Surrogate-model predictions for real and hypothetical materials (not calculations)

We ran ML-HSE06+SOC on the junction between AlAs0.875P0.125 and GaAs, strained to ZnS0.4375Te0.5625 (001) (remark: this method failed a lab check) and found that its valence band offset (AlAs0.875P0.125 relative to GaAs) is -0.62 eV.

We ran ML-HSE06+SOC on the junction between Al0.125Ga0.875Sb and Hg0.125Mg0.875Se, strained to GaSb (001) (remark: this method failed a lab check) and found that its valence band offset (Al0.125Ga0.875Sb relative to Hg0.125Mg0.875Se) is 1.93 eV.